Machine-learning estimates, not calculations

Sr (001) on top of Mo₂B (101) (CuAl2 type) by surrogate r2SCAN+rVV10 (remark: this method has passed no lab check, and failed one on pairs that react) → interfacial work of separation 2.05 J/m^2